# Estimates from a network trained on simulations for possibly hypothetical materials

When a phosphorus-on-cobalt antisite defect in CoPTe (space group Pca21) is calculated with ML-HSE (remark: further charges may be stable), the (0/+1) defect level above the top of the valence band is 0.69 eV. We ran an ML model of a dielectric-dependent hybrid+SOC on the LaScxY1−xO3 (x = 0.5)/PbTiO3 interface grown on BaTiO3(001) (remark: this method failed a lab check) and found that its conduction-band edge of PbTiO3 above that of LaSc0.5Y0.5O3 is -3.10 eV. When interstitial Ag in Ca4Bi2O (space group I4/mmm) is calculated with an ML model of the study of a defect (r²SCAN+rVV10, against HSE06's band edges) (remark: further charges may be stable), the defect formation energy at mid-gap under the most favorable growth conditions is 1.19 eV. When two-layer Hf2PTe2 is calculated with ML-r²SCAN+rVV10 (remark: this method failed a lab check), the energy per unit area required to separate the layers is 0.355 J m⁻². When La4As2Se3 (space group P-3m1) is calculated with ML-r²SCAN+D4, the bulk modulus B_0 is 36.1 GPa. When CrF2 (space group Pnma) is calculated with ML-r²SCAN, the predicted energy gap is 1.68 eV. We ran ML-r²SCAN with HSE06 band edges on the interface between RhGa and InAs(001) (remark: this method failed a lab check) and found that its E_c − E_F at the interface is -0.33 eV. When NaCr(SO3)2 (space group P3) is calculated with ML-r²SCAN+U, the shear modulus G is 27.8 GPa. We ran ML-r²SCAN on SiAgGeClO8 (space group P-1) and found that its low-frequency dielectric constant is 7.2. When the NbW4Ir5(001) surface (space group P4/mmm) is calculated with ML-LDA, the E_surf is 3.51 J m⁻². We ran ML-r²SCAN on CaNb on amorphous Al2O3 (remark: a learned potential made the glass; this method failed a lab check) and found that its EWF is 3.28 eV. We ran ML-r²SCAN on U12Ta2Fe2Cu4As (space group C2) and found that its predicted energy gap is 0.00 eV.